Estimates from a network trained on simulations for real and hypothetical materials (not calculations):

We ran ML-r2SCAN+rVV10 on the Sb (01-12)/GaSe monolayer contact and found that its energy per unit area to separate the interface into unrelaxed slabs is 0.29 J/m².

We ran ML-r2SCAN+rVV10 on the Ru (0001)/WSi2N4 monolayer contact and found that its energy per unit area to separate the interface into unrelaxed slabs is 0.50 J/m².

We ran ML-r2SCAN+rVV10 on the TaC (100)/PbI2 monolayer contact and found that its energy per unit area to separate the interface into unrelaxed slabs is 0.36 J/m².

We ran ML-r2SCAN+rVV10 on the Ru (10-11)/TiS3 monolayer contact and found that its energy per unit area to separate the interface into unrelaxed slabs is 4.17 J/m².

When the Rh (111)/ZrS2 monolayer contact is calculated with ML-r2SCAN+rVV10, the energy per unit area to separate the interface into unrelaxed slabs is 1.92 J/m².

We ran ML-r2SCAN+rVV10 on the In (001)/PtSe2 monolayer contact and found that its energy per unit area to separate the interface into unrelaxed slabs is 0.51 J/m².

We ran ML-r2SCAN+rVV10 on the Zn (10-10)/HfSe2 monolayer contact and found that its energy per unit area to separate the interface into unrelaxed slabs is 0.43 J/m².

When the ZrSiTe/ZrS2 monolayer contact is calculated with ML-r2SCAN+rVV10, the energy per unit area to separate the interface into unrelaxed slabs is 0.26 J/m².

When the Hf (0001)/Bi2Se3 monolayer contact is calculated with ML-r2SCAN+rVV10, the energy per unit area to separate the interface into unrelaxed slabs is 5.18 J/m².

When the TiS2/GaSe monolayer contact is calculated with ML-r2SCAN+rVV10, the energy per unit area to separate the interface into unrelaxed slabs is 0.25 J/m².

We ran ML-r2SCAN+rVV10 on monolayer SnS2 on TaSe2 and found that its energy per unit area to separate the interface into unrelaxed slabs is 0.24 J/m².

We ran ML-r2SCAN+rVV10 on the Bi (0001)/ZrSe3 monolayer contact and found that its energy per unit area to separate the interface into unrelaxed slabs is 0.49 J/m².

When the CoSi2 (111)/GaTe monolayer contact is calculated with ML-r2SCAN+rVV10, the energy per unit area to separate the interface into unrelaxed slabs is 0.33 J/m².

We ran ML-r2SCAN+rVV10 on the Pb (111)/SnSe monolayer contact and found that its energy per unit area to separate the interface into unrelaxed slabs is 0.51 J/m².

When monolayer MoSi2N4 on Nb2CS2 is calculated with ML-r2SCAN+rVV10, the energy per unit area to separate the interface into unrelaxed slabs is 0.33 J/m².

When monolayer PtS2 on AuIn2(111) is calculated with ML-r2SCAN+rVV10, the energy per unit area to separate the interface into unrelaxed slabs is 0.61 J/m².

When monolayer ZrNCl on TaS2 is calculated with ML-r2SCAN+rVV10, the energy per unit area to separate the interface into unrelaxed slabs is 0.24 J/m².

When the TiN (100)/WS2 monolayer contact is calculated with ML-r2SCAN+rVV10, the energy per unit area to separate the interface into unrelaxed slabs is 0.66 J/m².

When the Co (0001)/PtSe2 monolayer contact is calculated with ML-r2SCAN+rVV10, the energy per unit area to separate the interface into unrelaxed slabs is 1.48 J/m².

We ran ML-r2SCAN+rVV10 on the Au (100)/PbI2 monolayer contact and found that its energy per unit area to separate the interface into unrelaxed slabs is 0.44 J/m².

We ran ML-r2SCAN+rVV10 on the PdBi2/GaS monolayer contact and found that its energy per unit area to separate the interface into unrelaxed slabs is 0.25 J/m².

We ran ML-r2SCAN+rVV10 on the TiS2/GaTe monolayer contact and found that its energy per unit area to separate the interface into unrelaxed slabs is 0.24 J/m².

When the Pt (111)/phosphorene monolayer contact is calculated with ML-r2SCAN+rVV10, the energy per unit area to separate the interface into unrelaxed slabs is 2.96 J/m².

We ran ML-r2SCAN+rVV10 on the Ta2Se/MoS2 monolayer contact and found that its energy per unit area to separate the interface into unrelaxed slabs is 0.35 J/m².

We ran ML-r2SCAN+rVV10 on the Ru (10-11)/InSe monolayer contact and found that its energy per unit area to separate the interface into unrelaxed slabs is 3.56 J/m².

We ran ML-r2SCAN+rVV10 on the Cr (100)/PdSe2 monolayer contact and found that its energy per unit area to separate the interface into unrelaxed slabs is 5.95 J/m².

When the TiN (110)/Sb2Te3 monolayer contact is calculated with ML-r2SCAN+rVV10, the energy per unit area to separate the interface into unrelaxed slabs is 1.62 J/m².

When monolayer BiOBr on Nb(110) is calculated with ML-r2SCAN+rVV10, the energy per unit area to separate the interface into unrelaxed slabs is 0.72 J/m².

We ran ML-r2SCAN+rVV10 on the NbC (100)/GaTe monolayer contact and found that its energy per unit area to separate the interface into unrelaxed slabs is 0.52 J/m².

We ran ML-r2SCAN+rVV10 on the RhTe2/ZrS3 monolayer contact and found that its energy per unit area to separate the interface into unrelaxed slabs is 0.28 J/m².

We ran ML-r2SCAN+rVV10 on the Ir (111)/arsenene monolayer contact and found that its energy per unit area to separate the interface into unrelaxed slabs is 1.99 J/m².

We ran ML-r2SCAN+rVV10 on the Ti3C2Cl2/Bi2Se3 monolayer contact and found that its energy per unit area to separate the interface into unrelaxed slabs is 0.23 J/m².